Estimated by a model fitted to DFT

Formula; Space group; System; Theory; Result
rock-salt MgO; -; C_O-V_Mg complex; ML-HSE06; binding energy for C_O(-1) + v_Mg(-2) → C_O–v_Mg(-3) -0.79 eV
4H-SiC; -; Ga atom occupying a C site paired with Sc in place of one Si atom; ML-predicted HSE06; binding energy when E_F lies at the conduction band's bottom -0.82 eV
monoclinic HfO2; P21/c; interstitial Fe atom in the first coordination shell of the Nb-on-Hf substitution; estimated HSE06; binding energy (positive if they attract) (Nb_Hf(+1) + Fe_i(+2) → Nb_Hf–Fe_i(+3)) -0.23 eV
C; Fd-3m; nearest-neighbour configuration of the S_C substitutional defect and a single K interstitial; surrogate HSE06; binding energy (positive if they attract) (S_C(0) + K_i(+1) → S_C–K_i(+1)) 0.78 eV